Estimated by a model fitted to DFT

According to estimated r2SCAN+rVV10, F-43m ScNiSb(110) on Fm-3m RbF(100) has an ideal work of separation of 0.6 J/m².
At the estimated r2SCAN+rVV10 level, a film of molybdenum(110) on Mo-terminated trimolybdenum silicide (001) (remark: this method has passed no lab check, and failed one on pairs that react) shows an ideal work of separation of 4.5 J/m².
At the estimated r2SCAN+rVV10 level, hexagonal cobalt(10-10) with a hexagonal Y$_{5}$Ge$_{3}$(0001) overlayer shows an ideal work of separation of 2.9 J/m².
According to estimated r2SCAN+rVV10, orthorhombic rubidium tetrachlorozincate (011) with a hexagonal rhenium(10-10) overlayer (remark: this method failed a lab check: work of separation) has an ideal work of separation of 0.6 J/m².